According to ML-r²SCAN, Er3NiPd (R3) has a shear modulus of 14.0 GPa.
According to ML-r2SCAN+rVV10, Mn2TeCl2 (P63/mmc) has an estimated band gap of 1.23 eV.
At the ML-HSE level, KSmMo2O8 (C2/m) shows a static dielectric constant of 10.3.
At the ML-r2SCAN+rVV10 level, GaGeAsSe (R3m) shows a hole mass of 0.285 m_e.